Formula; Theory; Remark; Result
glassy Ge19As34S47; ML-r2SCAN+D3; a learned potential made the glass; predicted bandgap energy with band tails omitted 1.84 eV
glassy Ge42As30Te28; ML-DFT-HSE06; a learned potential made the glass; predicted bandgap energy with band tails omitted 1.34 eV
amorphous Si90Ta10 oxynitride with 14% N; ML-DFT-HSE06; a learned potential made the glass; predicted E_gap (incl. tail states) 3.96 eV
glassy La0.67Si0.33O1.071N0.396; ML-DFT-r2SCAN; a learned potential made the glass; predicted E_gap (incl. tail states) 3.01 eV
glassy (SiO2)0.718(La2O3)0.186(Al2O3)0.096; ML-DFT-r2SCAN; a learned potential made the glass; predicted E_gap (incl. tail states) 4.48 eV
amorphous Ta57Si43 oxynitride with 23% N; ML-DFT-r2SCAN; a learned potential made the glass; predicted E_gap (incl. tail states) 2.62 eV
glassy Si0.6La0.35Sr0.05O1.226N0.366; ML-DFT-HSE06; a learned potential made the glass; predicted E_gap (incl. tail states) 4.48 eV
glassy Ga14Ge21S65; ML-r2SCAN+D3; a learned potential made the glass; predicted bandgap energy with band tails omitted 2.19 eV
glassy Si0.74La0.26O1.36N0.34; ML-DFT-HSE06; a learned potential made the glass; predicted E_gap (incl. tail states) 4.66 eV
glassy Y0.56Si0.39Ta0.05O1.122N0.415; ML-DFT-r2SCAN; a learned potential made the glass; predicted E_gap (incl. tail states) 3.36 eV
glassy Si0.55Mg0.45O1.393N0.105; ML-DFT-HSE06; a learned potential made the glass; predicted E_gap (incl. tail states) 4.76 eV
glassy Ge21Sb10S69; ML-r2SCAN+D3; a learned potential made the glass; predicted bandgap energy with band tails omitted 2.28 eV
glassy Si12As52Se36; ML-DFT-HSE06; a learned potential made the glass; predicted bandgap energy with band tails omitted 2.09 eV
glassy Sb14Te17Se69; ML-r2SCAN+D3; a learned potential made the glass; predicted bandgap energy with band tails omitted 1.05 eV
amorphous Ga42Al4S37Se17; ML-DFT-HSE06; a learned potential made the glass; predicted bandgap energy with band tails omitted 2.93 eV
amorphous Ge29Si25Se46; ML-r2SCAN+D3; a learned potential made the glass; predicted bandgap energy with band tails omitted 1.55 eV